Crystal & Space group & Theory & Remark & Result \\
\hline
(001)-oriented Th$_2$HfN$_3$ surface & #71 & ML-r2SCAN & - & vacuum work function 2.31 eV \\
amorphous SiO2/HfO2 with an oxide layer of 75% Mo and 25% Zr & - & ML-r2SCAN & a learned potential made the glass; this method failed a lab check; the HfO2 is largely crystalline & V$_t$ shift -0.212 V \\